Estimated by a model fitted to DFT

surrogate r²SCAN+rVV10 gives Sb(0001) on top of YbIn(110) a work per unit area to separate the interface into two free surfaces of 1 J/m2. surrogate r²SCAN+rVV10 predicts that Sr(001) on Ti5Si3(10−10) (Mn5Si3 structure) (remark: this method has passed no lab check, and failed one on pairs that react) has a reversible work per unit area to separate the interface into two free surfaces of 1.7 J/m2.